crystal  space group  method  electron DOS mass m_de [m₀]
Al2VO5  C2/c, no. 15  ML-r²SCAN+U  8.1
Sr3CrO6  Cmc21, no. 36  ML-r²SCAN  13.4
Na3NdSi2O7  P63/mcm  ML-r²SCAN  0.55
Sr2ZnBr6  P21/c, no. 14  ML-r²SCAN+rVV10  0.37
Sr2ScGaO5  Cmc21, no. 36  ML-r²SCAN  0.44
YGe(PS4)2  C2, no. 5  ML-r²SCAN+U  2.8
PuOI  P4/nmm, no. 129  ML-r²SCAN  6.4
Ge11H11F2SeO3  P21, no. 4  ML-r²SCAN+rVV10  3.1
K8CaMgBr12O36  R3c, no. 161  ML-r²SCAN  4.8
AcCrBiO6  Cc, no. 9  ML-r²SCAN+U  11.3
K3Pb2NpSe6  C2/m  ML-r²SCAN+rVV10  8.3
PtTiMoS6  P42nm, no. 102  ML-r²SCAN+U  2.29
C2H3F3O5SMg2  Pnma  ML-r²SCAN+rVV10  7.8
Ba18Bi13O42  P1, no. 1  ML-r²SCAN+U  1.90
SrNiTi2O6  P21, no. 4  ML-r²SCAN+U  5.4
AgIn5S8  F-43m  ML-r²SCAN+rVV10  0.113